Machine-learning estimates, not calculations

When YbIn(100) on top of ScPt3(100) is calculated with ML-estimated r2SCAN+rVV10, the separation work is 3.57 J/m². When I41md TaAs(101) on Pm-3m LaPd3(111) is calculated with ML-estimated r2SCAN+rVV10, the separation work is 2.32 J/m². When PdSb2(100) on top of Fe(100) is calculated with ML-estimated r2SCAN+rVV10, the separation work is 2.43 J/m². When the TiN(001)–aluminium diboride-type ScB2(10−11) interface is calculated with ML-estimated r2SCAN+rVV10 (remark: this method has passed no lab check, and failed one on pairs that react), the ideal work of separation (W_sep) is 2.06 J/m². We ran ML-estimated r2SCAN+rVV10 on PtSe2(0001) on top of In(110) and found that its separation work is 0.55 J/m². When the Sb(0001)–matlockite-type LaOCl(001) interface is calculated with ML-estimated r2SCAN+rVV10 (remark: this method failed a lab check: a work of adhesion's change between two substrates), the ideal work of separation (W_sep) is 0.28 J/m². We ran ML-estimated r2SCAN+rVV10 on Bi2Ru2O7(100) on top of Fe2B(211) and found that its separation work is 1.57 J/m². When LiPd(0001) on top of Bi4Se3(0001) is calculated with ML-estimated r2SCAN+rVV10, the separation work is 1.45 J/m². When Ni(111) on top of NiS(11-20) is calculated with ML-estimated r2SCAN+rVV10, the separation work is 2.64 J/m². When AgLaOS(102) on top of InGaAs2(100) [zincblende (110)] is calculated with ML-estimated r2SCAN+rVV10, the separation work is 0.78 J/m². We ran ML-estimated r2SCAN+rVV10 on Al2Ge2O7(100) on top of LaBO3(101) and found that its separation work is 0.76 J/m². We ran ML-estimated r2SCAN+rVV10 on Pm-3m TbZn(111) on P63/mmc WS2(0001) (remark: this method failed a lab check: work of separation) and found that its separation work is 1.62 J/m². When I4/mmm VNi3(001) on I4/mmm HfH2(112) is calculated with ML-estimated r2SCAN+rVV10, the separation work is 3.41 J/m². When V3B4(001) on top of Sr2Nb2O7(010) is calculated with ML-estimated r2SCAN+rVV10 (remark: this method failed a lab check: work of separation), the separation work is 2.12 J/m². When ZrSi2(010) on top of MgWO4(110) is calculated with ML-estimated r2SCAN+rVV10 (remark: this method failed a lab check: work of separation), the separation work is 1.76 J/m². When TaNi3(010) on top of PbS(110) is calculated with ML-estimated r2SCAN+rVV10 (remark: this method failed a lab check: work of separation), the separation work is 2.45 J/m². When hexagonal GaN(10-10) on top of Cu2CdSiS4(110) is calculated with ML-estimated r2SCAN+rVV10, the separation work is 0.81 J/m². We ran ML-estimated r2SCAN+rVV10 on LaPb3(110) on top of RbDyS2(10-14) (remark: this method failed a lab check: work of separation) and found that its separation work is 0.88 J/m². We ran ML-estimated r2SCAN+rVV10 on NiSi2(111) on top of K2O(111) (remark: this method failed a lab check: work of separation) and found that its separation work is 0.59 J/m². When Pm-3m TiRe(111) on Pm-3m HoHg(111) is calculated with ML-estimated r2SCAN+rVV10, the separation work is 3.42 J/m². We ran ML-estimated r2SCAN+rVV10 on TiO2(100) [P42/mnm] on top of AcOBr(001) and found that its separation work is 0.35 J/m². We ran ML-estimated r2SCAN+rVV10 on TiSb2(112) on top of CaIn2P2(0001) (remark: this method failed a lab check: work of separation) and found that its separation work is 1.57 J/m². When Cs2HgO2(001) on top of OsP2(101) is calculated with ML-estimated r2SCAN+rVV10, the separation work is 0.63 J/m². When P2/c InNbO4(010) on Fmmm Cs2P3(001) is calculated with ML-estimated r2SCAN+rVV10, the separation work is 0.32 J/m². We ran ML-estimated r2SCAN+rVV10 on ScNi2(111) on top of XeF3(10-1) (remark: this method failed a lab check: work of separation) and found that its separation work is 8.26 J/m². When PaIr3(111) on top of CaS(100) is calculated with ML-estimated r2SCAN+rVV10 (remark: this method failed a lab check: work of separation), the separation work is 1.35 J/m². We ran ML-estimated r2SCAN+rVV10 on Co2Si(100) on top of TaO2(110) and found that its separation work is 2.41 J/m². We ran ML-estimated r2SCAN+rVV10 on P63/mmc NiSb(0001) on I4/mcm Hf2Ge(112) and found that its separation work is 3.82 J/m². When Ta2GaC(0001) on top of Zr5Si3(0001) is calculated with ML-estimated r2SCAN+rVV10, the separation work is 4.55 J/m². When Ti5Al2C3(0001) on top of VIr3(110) is calculated with ML-estimated r2SCAN+rVV10, the separation work is 5.92 J/m². We ran ML-estimated r2SCAN+rVV10 on P63/mmc Cr2AlC(0001) on P3221 SiO2(10-11) (remark: this method failed a lab check: work of separation) and found that its separation work is 2.67 J/m². We ran ML-estimated r2SCAN+rVV10 on LiPd(0001) on top of CuAl(10-1) and found that its separation work is 3.2 J/m².